Within ML-r2SCAN, Li2Al3BTe3Se4 (Cc) is found to have a width of the largest phonon bandgap of 121 cm-1.
Mn23C6 (Fm-3m) was studied in ML-r2SCAN, where its width of the largest phonon bandgap equals 65 cm-1.
Within ML-r2SCAN, MnRh2Se4 (No. 227) is found to have a width of the largest phonon bandgap of 0 cm-1.
Within ML-r2SCAN, Y2InTe2F4 (P1) is found to have a width of the largest phonon bandgap of 22 cm-1.
Within ML-r2SCAN+U, F6PdSn (No. 148) is found to have a width of the largest phonon bandgap of 108 cm-1.
Within ML-r2SCAN, N2O4Pr2SiTe (No. 2) is found to have a width of the largest phonon bandgap of 199 cm-1.
ErIS (No. 59) was studied in ML-r2SCAN+rVV10, where its width of the largest phonon bandgap equals 38 cm-1.
Within ML-r2SCAN+rVV10, Ba2GeSe4 (No. 40) is found to have a width of the largest phonon bandgap of 43 cm-1.